# Approximate values from a learned model for possibly hypothetical materials (not first-principles results)

1. Al$_3$Sc (111)/Zr-ended orthorhombic perovskite-type CaZrO$_3$ (010): ML-r2SCAN+rVV10 with HSE06 band edges electron Schottky barrier 1.6 eV